Crystal; Method; Remark; Work of separation per unit area [J/m2]
η′-Cu6Sn5 (110) on cubic TbHg (100); ML-r²SCAN+rVV10; this method failed a lab check; 2.77
orthorhombic LaCrO3 (001) on hexagonal Pm (0001); ML-r²SCAN+rVV10; this method failed a lab check; 2.76
hexagonal Ni3N (0001) on hexagonal MgTe (11-20); ML-r²SCAN+rVV10; this method failed a lab check; 1.67
P4/nmm BaHI(001) on R-3c Al2O3(01-12); ML-r²SCAN+rVV10; this method failed a lab check; 0.37
P3221 SiO2(10-10) on I-42d CuGaS2(110); ML-r²SCAN+rVV10; this method failed a lab check; 1.84
trigonal Sb2Te (0001) on orthorhombic MgTi2O5 (001); ML-r²SCAN+rVV10; this method failed a lab check; 0.35
Fm-3m ScSb(100) on I-43d Y2C3(100); ML-r²SCAN+rVV10; this method failed a lab check; 1.21
hexagonal BN (0001) on rhombohedral MgB9N (0001); ML-r²SCAN+rVV10; this method failed a lab check; 0.34
Pm-3m LaPb3(110) on F-43m ZnTe(110); ML-r²SCAN+rVV10; this method failed a lab check; 0.77
hexagonal NiAs (10-10) on orthorhombic Ca2SiO4 (010), lattice match 2; ML-r²SCAN+rVV10; this method failed a lab check; 0.79
orthorhombic AuSn4 (010) on cation-ordered rock-salt Li3NbO4 (100); ML-r²SCAN+rVV10; this method failed a lab check; 0.40
tetragonal SrMoO4 (001) on orthorhombic La2TiO5 (001); ML-r²SCAN+rVV10; this method failed a lab check; 1.16
wurtz-stannite Cu2CdSiS4 (010) on α-SrUO4 (01-12), lattice match 2; ML-r²SCAN+rVV10; this method failed a lab check; 0.62
antifluorite Na2Te (110) on trigonal CaZn2As2 (10-11); ML-r²SCAN+rVV10; this method failed a lab check; 0.47
fcc Au (111) on tetragonal WO3 (001); ML-r²SCAN+rVV10; this method failed a lab check; 0.43
tetragonal Y2BiO2 (101) on hexagonal LaGa2 (10-12); ML-r²SCAN+rVV10; this method failed a lab check; 1.56
trigonal HfTe2 (0001) on tetragonal PdHg (110); ML-r²SCAN+rVV10; this method failed a lab check; 0.72
cubic BaSe (100) on orthorhombic YAlO3 (100); ML-r²SCAN+rVV10; this method failed a lab check; 0.74
monoclinic HfTe3 (001) on tetragonal AgAlSe2 (101); ML-r²SCAN+rVV10; this method failed a lab check; 0.28
R-3c NdAlO3(11-20) on R-3m CaCN2(01-12); ML-r²SCAN+rVV10; this method failed a lab check; 1.25
Fm-3m CdO(100) on F-43m ScPdSb(110); ML-r²SCAN+rVV10; this method failed a lab check; 1.68
P42/mnm RuO2(100) on C2/c SrAl4O7(001); ML-r²SCAN+rVV10; this method failed a lab check; 1.85
monoclinic Ir4Si5 (10-1) on fcc Rh (111); ML-r²SCAN+rVV10; this method failed a lab check; 4.18
fcc Pt (110) on tetragonal CuInSe2 (101); ML-r²SCAN+rVV10; this method failed a lab check; 2.19
CsCl-type TmTl (100) on rhombohedral SbI3 (0001); ML-r²SCAN+rVV10; this method failed a lab check; 2.24
Pm-3m PdCu3(111) on P42/mnm GeO2(100); ML-r²SCAN+rVV10; this method failed a lab check; 0.95
cubic ZrO2 (110) on hexagonal WSe2 (0001); ML-r²SCAN+rVV10; this method failed a lab check; 0.48
P-3m1 CaCd2As2(0001) on P21/c Ba3P14(011); ML-r²SCAN+rVV10; this method failed a lab check; 0.38
rhombohedral MgTiO3 (10-14) on cubic Sc4C3 (110); ML-r²SCAN+rVV10; this method failed a lab check; 1.99
tetragonal NbP (001) on β-Ta2N (10-10); ML-r²SCAN+rVV10; this method failed a lab check; 4.43
tetragonal Pd4Se (001) on cubic BP (110); ML-r²SCAN+rVV10; this method failed a lab check; 3.01
tetragonal BiOCl (001) on tetragonal Zr3GeO8 (001); ML-r²SCAN+rVV10; this method failed a lab check; 0.44